Machine-learning estimates.

[ML-r2SCAN with HSE06's shift] amorphous P5Se83Te12 (remark: a learned potential made the glass; this method failed a lab check): predicted optical band gap (Tauc) = 1.2 eV
[ML-r2SCAN with HSE06's shift] In–As–Te glass (13 at.% In, 59 at.% As and 28 at.% Te) (remark: a learned potential made the glass; this method failed a lab check): predicted optical band gap (Tauc) = 0.7 eV
[ML-r2SCAN with HSE06's shift] amorphous Al60Zr28P12 oxide (remark: a learned potential made the glass; this method failed a lab check): predicted optical band gap (Tauc) = 5.6 eV
[ML-r2SCAN with HSE06's shift] amorphous Fe63La37 oxynitride with 24% N (remark: a learned potential made the glass; this method failed a lab check): predicted optical band gap (Tauc) = 3.4 eV
[ML-r2SCAN with HSE06's shift] amorphous Hf76Sr15Ti9 oxide (remark: a learned potential made the glass; this method failed a lab check): predicted optical band gap (Tauc) = 4.6 eV
[ML-r2SCAN with HSE06's shift] K0.42Si0.42Na0.16Ox glass (remark: a learned potential made the glass; this method failed a lab check): predicted optical band gap (Tauc) = 5.0 eV
[ML-r2SCAN with HSE06's shift] Ca-La-O-N glass (cation ratio Ca:La = 67:33, N/(N+O) = 0.1) (remark: a learned potential made the glass; this method failed a lab check): predicted optical band gap (Tauc) = 3.2 eV
[ML-r2SCAN with HSE06's shift] amorphous Mg58Hf36Pb6 oxide (remark: a learned potential made the glass; this method failed a lab check): predicted optical band gap (Tauc) = 4.6 eV
[ML-r2SCAN with HSE06's shift] Sn0.73B0.27Ox glass (remark: a learned potential made the glass; this method failed a lab check): predicted optical band gap (Tauc) = 2.7 eV
[ML-r2SCAN with HSE06's shift] Ge–Te–Se glass (47 at.% Ge, 5 at.% Te and 48 at.% Se) (remark: a learned potential made the glass; this method failed a lab check): predicted optical band gap (Tauc) = 0.9 eV
[ML-r2SCAN with HSE06's shift] amorphous Si75B16Na9 oxynitride with 34% N (remark: a learned potential made the glass; this method failed a lab check): predicted optical band gap (Tauc) = 5.4 eV
[ML-r2SCAN with HSE06's shift] Sr0.35Al0.32Te0.2Ge0.13Ox glass (remark: a learned potential made the glass; this method failed a lab check): predicted optical band gap (Tauc) = 4.3 eV